Surrogate-model predictions

crystal; symmetry; case; theory; remark; result
monoclinic HfO2; -; Si_{O}–Ta_{Hf} center; ML-predicted HSE06 hybrid DFT; shallow levels aren't counted; transition level above valence band (+1/0) 3 eV
α-Al2O3; -; Be_{Al}–C_{i} center; ML-predicted HSE06 hybrid DFT; -; binding energy (positive if they attract) (Be_Al(-1) + C_i(0) → Be_Al–C_i(-1)) 0.83 eV
hexagonal GaN; -; Li_{Ga}–Se_{N} center; surrogate HSE06 hybrid DFT; -; binding energy (positive if they attract) (between neutral defects) 4.04 eV
4H-SiC; -; interstitial manganese diffusion, neutral charge state; ML-estimated r2SCAN meta-GGA; -; migration barrier 2.42 eV
diamond cubic Si; Fd-3m; interstitial Be next to interstitial Cr; ML-estimated HSE06 hybrid DFT; -; binding energy (positive if they attract) (between neutral defects) 0.85 eV